Machine-learning estimates, not calculations

Task: estimate the ML-DFT-HSE06 result for a fluorine–cobalt defect pair (F_C–Co_C) in 4H-SiC.
Answer: complex binding energy (energy cost of separating the pair) for Co_C⁺ + F_C³⁺ ⇌ (Co_C–F_C)⁴⁺ -0.42 eV